ML estimates:

[ML-r2SCAN+rVV10] (0001) HfCr3As4 surface (No. 164): electron work function = 4.50 eV
[ML-r²SCAN] (110) Lu2HfSc8Ru surface (No. 47): electron work function = 3.30 eV